# Values estimated by a neural network for known or invented materials (not simulated directly)

We ran ML-DD-RSH-CAM on a Sr interstitial in tristrontium tellurate [#148] (remark: further charges may be stable) and found that its transition level above valence band (+1/0) is 5.4 eV.
When In on Cd's site in Hg2CdZnS4 [I-42m] is calculated with ML-r2SCAN with HSE06 band edges (remark: further charges may be stable), the transition level above valence band (+1/0) is 1.4 eV.